Formula  Method  Remark  Work of separation [J/m²]
Pm-3m SrTiO3(110) on Fd-3m Ge(100)  ML-r²SCAN+rVV10  this method failed a lab check  1.07
P-3m1 MgI2(0001) on P63/mmc CuScO2(10-10)  ML-r²SCAN+rVV10  this method failed a lab check  0.27
Pnma MoO3(100) on Cmc21 Cs2S3(110)  ML-r²SCAN+rVV10  this method failed a lab check  0.40
Fm-3m Xe(100) grown on C2/m Zn2V2O7(021)  ML-r²SCAN+rVV10  this method failed a lab check  0.15
Im-3m Na(100) grown on Pm-3m TiRe(100)  ML-r²SCAN+rVV10  this method failed a lab check  1.53
Fm-3m Cu(111) grown on R-3 CaPtF6(01-12)  ML-r²SCAN+rVV10  this method failed a lab check  0.82
I-42d MgSiAs2(001) grown on I4/mmm SiF4(001)  ML-r²SCAN+rVV10  this method failed a lab check  0.29
Fm-3m LiBr(100) grown on R-3m KLaO2(0001), lattice match 2  ML-r²SCAN+rVV10  this method failed a lab check  0.14
F-43m ZnTe(110) grown on P2/c ScTaO4(110)  ML-r²SCAN+rVV10  this method failed a lab check  0.36
I4/m Nb5Se4(100) grown on Fm-3m Ir(110), lattice match 2  ML-r²SCAN+rVV10  this method failed a lab check  2.43
P42/mnm MgF2(100) on R-3c InF3(0001)  ML-r²SCAN+rVV10  this method failed a lab check  0.96
P4_2/mnm ZnF2(110) grown on Cmc2_1 Ge2ON2(110)  ML-r²SCAN+rVV10  this method failed a lab check  1.27